Calculated results with some random noise added

approximate HSE06 run on monoclinic HfO2, extra O atom between lattice sites and substitutional Si on the Hf site side by side finished: binding energy (positive if they attract) (Si_Hf(0) + O_i(+1) → Si_Hf–O_i(+1)) = 1.45 eV